Machine-learning estimates (not first-principles results)

At the ML-r2SCAN level, Mo12PtGe3 [Pmmm] shows an interband ε2 (5 eV) of 12.6.
At the ML-r2SCAN level, Y2Mo2Zr2C [C2/m] shows an interband ε2 (2 eV) of 20.8.
According to ML-r2SCAN+rVV10, Ba2MgIn2Bi4 [C2/m] has a reflectance (450 nm) of 51.6 %.
At the ML-r2SCAN+rVV10 level, P-4m2 AlInP2(100) [zincblende (110)] on Fm-3m CaO(100) shows an interface dipole of 2.55 eV.
According to ML-r2SCAN, SrYZr4 [F-43m] has a rms Fermi velocity of 2.69 ×10⁵ m/s.
At the ML-r2SCAN level, La3Ga3Ni2Sn [Cmcm] shows a Young's modulus of 83 GPa.
According to ML-r2SCAN+U+rVV10 shifted to the HSE06 gap, Rb2LiVCl6 [P-3m1] has a Abbe number of 29.8.
At the ML-r2SCAN level, MnAu3Zn4 [I4/mmm] shows an elastic constant (C66) of 35.6 GPa.
At the ML-r2SCAN+rVV10 level, SrCuBi2 [Cmcm] shows a states at Fermi level with spin-orbit coupling of 0.348 per eV per atom.
At the ML-r2SCAN+rVV10 level, CaTe2P2 [R-3m] shows a density of 4.37 g/cm³.
At the ML-r2SCAN level, Ca2SrLa [P6_3/mmc] shows a states at Fermi level of 0.86 per eV per atom.
According to ML-r2SCAN+rVV10 shifted to the HSE06 gap, Se10H14O4 [Pcca] has a refractive index at long wavelengths of 2.15.